crystal  symmetry  system  functional  remark  result
HfMg9Ag17Pd9  Pmma  -  ML-r2SCAN meta-GGA  -  bulk modulus 105 GPa
F-43m BAs(110) on Cmcm InBr(010)  -  -  ML-r2SCAN+rVV10  this method failed a lab check  work of separation 0.42 J/m²
Hf2N2Te  Immm  (100) surface plane, from the bulk band edges  ML-r2SCAN meta-GGA  -  ionization potential 4.95 eV
BaSr2Be6Al3As9  P6_3  V_Sr center  ML-HSE06 hybrid DFT  further charges may be stable  transition level above valence band (0/-1) 0.01 eV
melt-quenched amorphous Si34.6Sc2.6O42.1N20.7  -  -  ML-r2SCAN+rVV10  a learned potential made the glass  formation energy -2.29 eV/atom
C13H16FNO  P2_1  -  ML-r2SCAN+rVV10  -  formation energy -0.19 eV per atom
K3NbO4  P2/c  temp. 300 K  ML-r2SCAN meta-GGA  -  isotopically pure lattice thermal conductivity 1.27 W/(m K)
interface between Cu3Au (111) and YAlO3 (100)  -  -  ML-r2SCAN+rVV10  this method failed a lab check  work of separation 1.12 J/m²
Rb4SnGeTe6  P1  -  ML-r2SCAN+rVV10  -  predicted band gap 1.15 eV
Ge2Se3  P-3m1  -  ML-HSE06 hybrid DFT  -  predicted band gap 0.00 eV
Au2(SeO3)2(SeO4)  Cmc2_1  N_O center  ML-r2SCAN+rVV10 with HSE06 band edges  further charges may be stable  transition level above valence band (+1/0) 1.33 eV
GaAs (110) on a NaLuS2 (10-14) substrate  -  -  ML-r2SCAN+rVV10  this method failed a lab check  work of separation 0.50 J/m²